Surrogate-model predictions

| compound | space group | system | functional | result |
|---|---|---|---|---|
| GaAs | F-43m | W_i with charge 0, zinc-blende | ML-estimated r2SCAN | migration barrier 1.28 eV |
| SiC | F-43m | vacancy-mediated Ni diffusion, 3C, on Si's site, paired with a vacancy of Si, charge +2 | estimated r2SCAN | kinetic barrier to long-range diffusion 4.76 eV |
| Si2N2O | - | Hf_int(+4), orthorhombic | estimated r2SCAN | migration barrier 1.52 eV |
| zinc-blende InP | - | N on interstitial sites carrying total charge +2 | surrogate r2SCAN | diffusion barrier 1.62 eV |
| fluorite CaF2 | - | B_Ca with a neighbouring V_Ca with charge -1 | ML-estimated r2SCAN | migration barrier 1.49 eV |
| zircon, ZrSiO4 | - | vacancy-mediated S_O (V_O partner) with charge +2 | estimated r2SCAN | rate-limiting migration barrier 2.34 eV |
| Sc2O3 | Ia-3 | interstitial arsenic diffusion, bixbyite, charge +5 | estimated r2SCAN | migration barrier 2.14 eV |
| HfO2 | Pca21 | In_Hf + V_Hf complex in the -5 charge state, polar orthorhombic | ML-r2SCAN | energy barrier for diffusion (excluding formation) 2.35 eV |
| ZnSe | - | P on the Se site paired with a Se vacancy [-1], zinc-blende | surrogate r2SCAN | migration barrier 2.27 eV |
| ZrO2 | P21/c | interstitially diffusing Mo, q = 0, monoclinic | estimated r2SCAN | energy barrier for diffusion (excluding formation) 2.6 eV |
| InGaAs2 | - | interstitial Sn in charge state 0, ordered zinc-blende | surrogate r2SCAN | diffusion barrier 0.61 eV |
| SrTiO3 | I4/mcm | interstitial phosphorus diffusion, tetragonal, charge +3 | estimated r2SCAN | activation energy for migration 1.16 eV |